Rough figures, taken from calculations and perturbed at random

| crystal | space group | case | theory | remark | result |
|---|---|---|---|---|---|
| WSe2 | P63/mmc | interstitial Ti (Ti_i) diffusion, bulk 2H, q=+1, unpaired electrons: 3 | approximate r2SCAN | - | migration energy barrier Em parallel to the (0 0 1) plane 1.19 eV |
| zinc blende GaAs | - | defect pair of a Zn substitutional on Ga and an As monovacancy | approximate HSE06 | v_As can rearrange into a lower defect | binding energy Eb (> 0 is attractive) for (Zn_Ga–V_As)^{×} from Zn_Ga′ + V_As^{•} 0.71 eV |
| ZrO2 | P21/c | interstitial B (B_i) diffusion, monoclinic, q=+3 | approximate HSE06 | - | migration energy (Em) parallel to [0 0 1] 0.65 eV |
| 4H-SiC | P63mc | defect pair of an Al substitutional on Si and a C-on-Si antisite | approximate HSE06 | - | acceptor ionization energy (0/1−) 0.11 eV |
| corundum (Al2O3) | - | defect pair of a Mg substitutional on Al and an O monovacancy | approximate HSE06 | - | binding energy Eb (> 0 is attractive) for (Mg_Al–V_O)^{×} from Mg_Al′ + V_O^{•} 0.59 eV |
| monoclinic Ga2O3 | - | defect pair of a C substitutional on O and a Fe substitutional on Ga | approximate HSE06 | - | binding energy Eb (> 0 is attractive) for neutral defects 0.04 eV |
| ZrHfO4 | Pc | defect pair of an Al substitutional on Hf and a Si substitutional on Hf, an ordered alloy | approximate HSE06 | the host may rearrange around Al_Hf–Si_Hf(+2); the host may rearrange around Al_Hf(+1) | binding energy Eb (> 0 is attractive) for (Al_Hf–Si_Hf)^{••} from Al_Hf^{•} + Si_Hf^{•} 0.81 eV |
| hexagonal GaN | - | defect pair of a Sc substitutional on Ga and a native N interstitial | approximate HSE06 | - | binding energy Eb (> 0 is attractive) for (Sc_Ga–N_i)′ from Sc_Ga^{×} + N_i′ 0.5 eV |
| ZnS | F-43m | migration of the Al_Zn–V_Zn pair, zinc-blende, q=-1 | approximate r2SCAN | - | energy barrier for three-dimensional migration 1.47 eV |
| beta-Si3N4 | P63/m | P on Si's site next to a vacancy of Si | approximate HSE06 | the host may rearrange around P_Si–v_Si(0); the host may rearrange around P_Si–v_Si(-1); P_Si–v_Si can rearrange into a lower defect | (0/1−) level's depth below the conduction band minimum 4.19 eV |
| wurtzite AlN | - | defect pair of a Zn substitutional on Al and an Al monovacancy | approximate HSE06 | Zn_Al–v_Al can rearrange into a lower defect | (2−/3−) level relative to the valence band maximum 2.84 eV |
| zinc blende BN | - | defect pair of an O substitutional on N and a H interstitial defect | approximate HSE06 | - | (2+/0) level relative to the valence band maximum 2.31 eV |
| monoclinic HfO2 | P21/c | defect pair of a C substitutional on O and a Li interstitial defect | approximate HSE06 | some electrons of Li_i(-1) may be the host's own | binding energy Eb (> 0 is attractive) for EF at the CBM 0.34 eV |
| quartz (SiO2) | P3221 | defect pair of a S substitutional on O and an O monovacancy | approximate HSE06 | - | binding energy Eb (> 0 is attractive) for EF at midgap 0.33 eV |
| GaInAs2 | P-4m2 | interstitial Au (Au_i) diffusion, ordered zinc-blende, q=+1 | approximate r2SCAN | - | migration energy barrier Em parallel to the (0 0 1) plane 0.51 eV |
| α-quartz GeO2 | P3121 | Al on Ge's site next to Y on Ge's site | approximate HSE06 | Al_Ge–Y_Ge can rearrange into a lower defect | acceptor ionization energy (0/1−) 2.91 eV |